Predictions of a model fitted to DFT for known or invented materials.

[ML-r2SCAN on a learned potential's paths] Mg2Ag3F7 (I4/mmm, tetragonal), migration of the F vacancy, ion charge: 1, path: the easiest: migration barrier = 0.08 eV